Surrogate-model predictions

* 4H-SiC, Sn in place of one C atom beside Pd in place of one Si atom: estimated HSE06 (remark: shallow levels aren't counted) -1/-2 transition level relative to the CBM (downward) 0.61 eV